Learned estimates of DFT results for materials that may not exist (not simulated directly).

formula; space group; theory; interband ε2 at 3 eV
Rh2AuGe (rhodium gold germanide); Fm-3m, cubic; ML-DFT (r2SCAN); 11.9
Y3Ni3Ge (yttrium nickel germanide); C2/m, monoclinic; ML-DFT (r2SCAN); 10.5